Estimated by a model fitted to DFT

I-42d CdSiAs2(101) deposited on Fm-3m Xe(100) by surrogate r2SCAN+rVV10 → W_sep 0.17 J m⁻²
Fm-3m Pt(111) deposited on R-3m Cs2O(0001) by surrogate r2SCAN+rVV10 (remark: this method failed a lab check: work of separation) → W_sep 0.89 J m⁻²
P2/c InNbO4(110) deposited on Cmcm TlI(001) by surrogate r2SCAN+rVV10 → W_sep 0.55 J m⁻²
Pm-3m Ti3AlC(110) on Pm-3m KMgH3(100) by surrogate r2SCAN+rVV10 (remark: this method failed a lab check: work of separation) → W_sep 0.96 J m⁻²
P6_222 NbGe2(0001) deposited on R-3m TlBiS2(0001) by surrogate r2SCAN+rVV10 (remark: this method failed a lab check: work of separation) → W_sep 0.65 J m⁻²
Pnma NiGe(001) deposited on I-42d ZnCN2(100) by surrogate r2SCAN+rVV10 (remark: this method failed a lab check: work of separation) → W_sep 0.52 J m⁻²
P4/nmm BaHCl(001) deposited on Ia-3 In2O3(100) by surrogate r2SCAN+rVV10 → W_sep 0.86 J m⁻²
I4/mmm Ba3In2O6(001) deposited on R-3m KLaS2(10-14) by surrogate r2SCAN+rVV10 → W_sep 1.33 J m⁻²
Im-3m Nb(110) deposited on P-3m1 TiSe2(0001) by surrogate r2SCAN+rVV10 → W_sep 2.29 J m⁻²
Im-3m V(100) deposited on Pmmm KAuO2(010) by surrogate r2SCAN+rVV10 (remark: this method failed a lab check: work of separation) → W_sep 0.32 J m⁻²
Fm-3m Al(100) deposited on P4/nmm SmSF(001) by surrogate r2SCAN+rVV10 (remark: this method failed a lab check: work of separation) → W_sep 1.01 J m⁻²
Im-3m W(100) deposited on Fm-3m YH2(111) by surrogate r2SCAN+rVV10 → W_sep 3.02 J m⁻²
Fm-3m PrH2(110) on P63/m Nb3S4(10-10) by surrogate r2SCAN+rVV10 → W_sep 1.6 J m⁻²
Fm-3m NiSi2(111) deposited on P-31c Ti3O(0001) by surrogate r2SCAN+rVV10 → W_sep 3.92 J m⁻²
P4_2/mnm RuO2(110) deposited on Fd-3m HfMo2(111) by surrogate r2SCAN+rVV10 → W_sep 5.14 J m⁻²
Cmcm SrSn(001) deposited on Fm-3m GeTe(110) by surrogate r2SCAN+rVV10 (remark: this method failed a lab check: work of separation) → W_sep 0.95 J m⁻²
P6_3/mmc VP(10-10) deposited on I4_1/amd HfSiO4(100) by surrogate r2SCAN+rVV10 (remark: this method failed a lab check: work of separation) → W_sep 0.9 J m⁻²
Fm-3m Pd(111) deposited on P-3m1 CaMg2As2(10-11) by surrogate r2SCAN+rVV10 (remark: this method failed a lab check: work of separation) → W_sep 1.95 J m⁻²
Fm-3m Cu(100) deposited on Pm-3m ZrRh3(100) by surrogate r2SCAN+rVV10 → W_sep 3.83 J m⁻²
Pm-3n Nb3Sn(111) deposited on Im-3m Li(111) by surrogate r2SCAN+rVV10 → W_sep 1.96 J m⁻²
Pm-3m AuZn(111) deposited on Pm-3m Ba3SnO(111) by surrogate r2SCAN+rVV10 → W_sep 2.16 J m⁻²
Ce(111)–VSi2(0001) interface by surrogate r2SCAN+rVV10 (remark: this method has passed no lab check, and failed one on pairs that react) → W_sep 3 J m⁻²
I-4 ZnGa2Se4(001) on Fd-3m Ge(100) by surrogate r2SCAN+rVV10 → W_sep 1.5 J m⁻²
P-43m Cu3TaS4(110) deposited on Fm-3m Na2Se(110) by surrogate r2SCAN+rVV10 → W_sep 0.71 J m⁻²
P2_1/m ZrS3(001) deposited on Pnma ScAlO3(001) by surrogate r2SCAN+rVV10 → W_sep 0.4 J m⁻²
Be(0001)–tetragonal zirconia-type HfO2(101) interface by surrogate r2SCAN+rVV10 (remark: this method failed a lab check: a work of adhesion's change between two substrates) → W_sep 1.19 J m⁻²
F-43m AlAs(111)A deposited on Fm-3m Na2S(111) by surrogate r2SCAN+rVV10 → W_sep 0.6 J m⁻²
R-3m B13C2(0001) deposited on Pnnm FeP2(010) by surrogate r2SCAN+rVV10 (remark: this method failed a lab check: work of separation) → W_sep 4.24 J m⁻²
R-3m Sr3V2O8(0001) deposited on P-3m1 CaO2H2(0001) by surrogate r2SCAN+rVV10 → W_sep 0.78 J m⁻²
R-3m RbHoSe2(10-14) on F-43m InP(110) by surrogate r2SCAN+rVV10 → W_sep 0.57 J m⁻²
Ccce AuSn4(001) deposited on Fm-3m Pd(100) by surrogate r2SCAN+rVV10 → W_sep 3.27 J m⁻²
P6/mmm TaB2(0001) on P63/mmc CuS(0001) by surrogate r2SCAN+rVV10 → W_sep 4.26 J m⁻²